Estimates for ideal, clean interfaces

[ML-r2SCAN+rVV10] Hf (0001) on top of PbF₂ (111) (remark: this method failed a lab check: a work of adhesion's change between two substrates): work of separation = 2.48 J/m²
[ML-r2SCAN+rVV10] orthorhombic Ag₂O₃ (010) with a cubic ZnTe (110) overlayer: work of separation = 2.55 J/m²
[ML-r2SCAN+rVV10] orthorhombic Sb₂S₃ (100) with a cubic LuMg (100) overlayer (remark: this method failed a lab check: work of separation): work of separation = 4.27 J/m²
[ML-r2SCAN+rVV10] cubic RbF (100) with a cubic Fe₄N (100) overlayer (remark: this method failed a lab check: work of separation): work of separation = 0.81 J/m²
[ML-r2SCAN+rVV10] Pnma BaCeO3(001) on Cmcm TlI(001): work of separation = 0.77 J/m²
[ML-r2SCAN+rVV10] monoclinic NdSe₂ (100) with a bcc Cr (100) overlayer (remark: this method failed a lab check: work of separation): work of separation = 1.74 J/m²
[ML-r2SCAN+rVV10] tetragonal BaSe₃ (100) with a rhombohedral Sb (0001) overlayer (remark: this method failed a lab check: work of separation): work of separation = 0.44 J/m²
[ML-r2SCAN+rVV10] hexagonal ZrB₂ (101̄1) with a CrB-type TaB (001) overlayer: work of separation = 7.14 J/m²
[ML-r2SCAN+rVV10] orthorhombic K₂PtS₂ (001) with a tetragonal ZrS (001) overlayer (remark: this method failed a lab check: work of separation): work of separation = 0.28 J/m²
[ML-r2SCAN+rVV10] β-Mg₂Si (110) with a cubic YMg (100) overlayer (remark: this method failed a lab check: work of separation): work of separation = 1.92 J/m²
[ML-r2SCAN+rVV10] cubic Yb (111) with a cubic ScPt₃ (110) overlayer: work of separation = 4.07 J/m²
[ML-r2SCAN+rVV10] cubic Rb₂SnCl₆ (111) with a rhombohedral RbLuSe₂ (0001) overlayer: work of separation = 0.25 J/m²
[ML-r2SCAN+rVV10] face-centered cubic Ni (111) with a tetragonal Hf₂Ge (112) overlayer: work of separation = 3.89 J/m²
[ML-r2SCAN+rVV10] Fm-3m TiN(100) on Pnma PtGe(011): work of separation = 1.33 J/m²
[ML-r2SCAN+rVV10] trigonal Ta₂C (0001) with a monoclinic Ta₂Te₃ (201̄) overlayer: work of separation = 1.7 J/m²
[ML-r2SCAN+rVV10] Pd(111) on Ni2Si(210) (Co2Si structure) (remark: this method has passed no lab check, and failed one on pairs that react): work of separation = 4.04 J/m²
[ML-r2SCAN+rVV10] cubic ZrRu (100) with a cubic RhSi (110) overlayer: work of separation = 4.47 J/m²
[ML-r2SCAN+rVV10] cubic LaPt₂ (110) with a tetragonal Ta₂B (101) overlayer: work of separation = 4.47 J/m²
[ML-r2SCAN+rVV10] rhombohedral CdCl₂ (0001) with a tetragonal Sr₂TiO₄ (001) overlayer: work of separation = 0.28 J/m²
[ML-r2SCAN+rVV10] orthorhombic Pb₃O₄ (100) with a cubic Sr₃SnO (100) overlayer (remark: this method failed a lab check: work of separation): work of separation = 2.84 J/m²
[ML-r2SCAN+rVV10] monoclinic SrNb₂O₆ (011) with an orthorhombic CuTe (001) overlayer (remark: this method failed a lab check: work of separation): work of separation = 0.29 J/m²
[ML-r2SCAN+rVV10] hexagonal Ru₇B₃ (112̄0) with a rhombohedral perovskite LaCuO₃ (112̄0) overlayer: work of separation = 3.47 J/m²
[ML-r2SCAN+rVV10] cubic antiperovskite K₃OI (110) with an orthorhombic BaPd (010) overlayer (remark: this method failed a lab check: work of separation): work of separation = 0.45 J/m²
[ML-r2SCAN+rVV10] anti-ThCr2Si2-type Gd₂BiO₂ (101) with a cubic CoAl (110) overlayer: work of separation = 1.46 J/m²
[ML-r2SCAN+rVV10] cubic AlSb (110) with a 3R-CuCrO₂ (11̄02) overlayer: work of separation = 1.18 J/m²
[ML-r2SCAN+rVV10] trigonal CaMg₂N₂ (101̄1) with a cubic CoSi (100) overlayer (remark: this method failed a lab check: work of separation): work of separation = 1.38 J/m²
[ML-r2SCAN+rVV10] rhombohedral NaNO₃ (101̄1) with a M'-type GdTaO₄ (001) overlayer: work of separation = 0.64 J/m²
[ML-r2SCAN+rVV10] monoclinic Ga₂O₃ (100) with a L12 ThRh₃ (110) overlayer (remark: this method failed a lab check: work of separation): work of separation = 1.56 J/m²
[ML-r2SCAN+rVV10] P63/mmc Cr2AlC(0001) on P63/mmc Sr(10-10): work of separation = 2.19 J/m²
[ML-r2SCAN+rVV10] Ce (111) on top of baddeleyite-type HfO₂ (001) (remark: this method failed a lab check: a work of adhesion's change between two substrates): work of separation = 2.11 J/m²
[ML-r2SCAN+rVV10] tetragonal Ba₄Sb₂O (001) with a face-centered cubic Au (100) overlayer (remark: this method failed a lab check: work of separation): work of separation = 1.22 J/m²
[ML-r2SCAN+rVV10] I4/mcm Hf2Ge(101) on R-3m RbNdSe2(10-14) (remark: this method failed a lab check: work of separation): work of separation = 1.17 J/m²